Neural-network predictions for materials that may not exist (not calculations)

* AuSeO₄ (space group P1̄): ML-r2SCAN+rVV10 mean electron effective mass 3.5 m_e
* U₃P₂Sb(0001) slab (space group P6₃/mmc): ML-RPBE adsorption energy of O by RPBE -2.44 eV